Surrogate-model predictions

formula	space group	system	functional	binding energy (positive if they attract) (Be_i(+2) + C_i(0) → Be_i–C_i(+2)) [eV]
ZnTe	F-43m	Be_i defect and one C atom in an interstitial position on neighbouring sites	estimated HSE06	0.8